Estimated by a model fitted to DFT

Q: What does ML-predicted r²SCAN+rVV10 give for a P-31m Ta2N(10-10)/Fm-3m Ni(111) stack?
A: The ideal work of separation (W_sep) is 4.08 J m⁻².

Q: What does ML-predicted r²SCAN+rVV10 give for a Cmcm ScGe(001)/Pnnm CrB4(101) stack?
A: The ideal work of separation (W_sep) is 2.48 J m⁻².

Task: estimate the ML-predicted r²SCAN+rVV10 result for Pm-3m TiIr3(100) on R-3m Bi2Te3(0001) (remark: this method failed a lab check: work of separation).
Answer: ideal work of separation (W_sep) 2.03 J m⁻²

Task: estimate the ML-predicted r²SCAN+rVV10 result for a P4_2/mnm MgF2(101)/Pnnm OsAs2(010) stack.
Answer: ideal work of separation (W_sep) 0.34 J m⁻²

Q: What does ML-predicted r²SCAN+rVV10 give for La(111) on top of PbO(001) (litharge type) (remark: this method failed a lab check: a work of adhesion's change between two substrates)?
A: The separation work is 0.62 J m⁻².

Q: What does ML-predicted r²SCAN+rVV10 give for a R-3m PdCoO2(01-15)/P6_3/mcm Hf5Al3N(0001) stack?
A: The ideal work of separation (W_sep) is 4.34 J m⁻².

Q: What does ML-predicted r²SCAN+rVV10 give for a R-3m B13C2(01-12)/P-6m2 WC(11-20) stack?
A: The ideal work of separation (W_sep) is 5.3 J m⁻².

Q: What does ML-predicted r²SCAN+rVV10 give for a Fm-3m Al(100)/Fd-3m Ti2C(100) stack?
A: The ideal work of separation (W_sep) is 2.77 J m⁻².

Q: What does ML-predicted r²SCAN+rVV10 give for a Fm-3m PtIn2(111)/P6_3/mmc Hf2S(0001) stack?
A: The ideal work of separation (W_sep) is 2.91 J m⁻².

Q: What does ML-predicted r²SCAN+rVV10 give for P63/mmc Ta2GaC(0001) on Fm-3m TaC(100)?
A: The ideal work of separation (W_sep) is 3.97 J m⁻².

Task: estimate the ML-predicted r²SCAN+rVV10 result for a R-3m NiBr2(0001)/P-1 Te3SeO8(001) stack.
Answer: ideal work of separation (W_sep) 0.17 J m⁻²

Q: What does ML-predicted r²SCAN+rVV10 give for a P6_3/mmc Zr(0001)/I-4 Zr3Te(110) stack?
A: The ideal work of separation (W_sep) is 3.64 J m⁻².